A fitted model's guesses for real and hypothetical materials.

When Ti20Hf9.7Si3.7O66.7 glass is calculated with ML-r²SCAN with HSE06's shift (remark: a learned potential made the glass; this method failed a lab check), the refractive index (633 nm) is 2.20. We ran ML-r2SCAN meta-GGA on CoHf3Pd4SbSc3 in R3m and found that its maximum magnetic moment on an individual atom is 1.5 Bohr magnetons. When the (0001) CuH6Ni surface in R-3 is calculated with ML-r²SCAN+U, the position of filled surface states above the valence band edge is 0.18 eV. When CuO5RuSn in P-1 is calculated with ML-r2SCAN meta-GGA, the electron effective mass for density of states calculations is 4 mₑ.